Approximate values from a learned model for known or invented materials (not simulated directly).

[ML-hybrid DFT (HSE06)] tetragonal Pt8Pd4Th [#139]: predicted energy gap = 0.00 eV